Machine-learning estimates, not calculations

zincblende SiC, Cl–vacancy complex (Cl<sub>Si</sub>–V<sub>C</sub>) by surrogate HSE06 hybrid DFT → pair binding energy (Cl<sub>Si</sub><sup>•</sup> + V<sub>C</sub><sup>×</sup> -> (Cl<sub>Si</sub>–V<sub>C</sub>)<sup>•</sup>, > 0 is attractive) 3.49 eV
C (Fd-3m, cubic), N–K complex (N<sub>C</sub>–K<sub>i</sub>) by estimated HSE06 hybrid DFT → pair binding energy (N<sub>C</sub><sup>×</sup> + K<sub>i</sub><sup>•</sup> -> (N<sub>C</sub>–K<sub>i</sub>)<sup>•</sup>, > 0 is attractive) 0.83 eV
alpha-Al<sub>2</sub>O<sub>3</sub>, Cu–Ge complex (Cu<sub>Al</sub>–Ge<sub>Al</sub>) by ML-estimated HSE06 hybrid DFT → pair binding energy (Cu<sub>Al</sub>′′ + Ge<sub>Al</sub>′ -> (Cu<sub>Al</sub>–Ge<sub>Al</sub>)′′′, > 0 is attractive) -0.5 eV
wurtzite AlN, Ti–H complex (Ti<sub>Al</sub>–H<sub>i</sub>) by estimated HSE06 hybrid DFT → pair binding energy (Fermi energy at the valence band edge, > 0 is attractive) -0.44 eV